Values estimated by a neural network for possibly hypothetical materials:

With an ML model of a dielectric-dependent hybrid + spin-orbit coupling, we obtain for KNbO3/Ba0.5Ca0.5Sn0.25Ge0.75O3 grown on LaAlO3(001) (remark: this method failed a lab check) a hole barrier from the first layer into the second of 0.1 eV.

Calculations on the dilute limit of Au doping in hcp osmium with ML-r²SCAN yield a heat of solution from its element of 2.2 eV.

Calculations on a-ZrO2-WO3-BaO (molar ratio 62:27:11) with ML-r²SCAN (remark: a learned potential made the glass) yield a static dielectric constant of 17.

Calculations on P-3m1 Ta2C(10-10) on Pnma YFeO3(001) with ML-r²SCAN+rVV10 with HSE06 band edges (remark: this method failed a lab check) yield an electron barrier of 1.0 eV.

Calculations on Ba migration by the vacancy mechanism in BaMoO4 (Amm2) (charge: 2, path: the easiest) with ML-r²SCAN on a learned potential's paths yield a migration barrier of 1.3 eV.

With ML-r²SCAN, we obtain for CaGe(BO3)2 (P-42m) a hole mass of 5 m_e.

Calculations on the Ba2CsPd2Si15 (11-26) surface (#146) with ML-r²SCAN yield a work function of 3.8 eV.

Calculations on La2SbY (#123) with ML-r²SCAN+rVV10 yield a shear modulus of 28 GPa.

Calculations on a-SiO2-In2O3 (molar ratio 78:22) with ML-r²SCAN+rVV10 (remark: a learned potential made the glass) yield a formation energy of -2.5 eV/atom.

Calculations on La3Si5 (#194) with ML-r²SCAN yield a plasma frequency of 3.1 eV.

Calculations on Si on N's site in CaPaAg3N4O11 (Cmmm) (in the growth that favours it most) with ML-r²SCAN+rVV10 with HSE06 band edges (remark: further charges may be stable) yield a formation energy with Fermi level in mid gap of 5.0 eV.

With ML-r²SCAN, we obtain for Sc22Sn3Sb3C7 (Cmcm) a shear modulus of 65 GPa.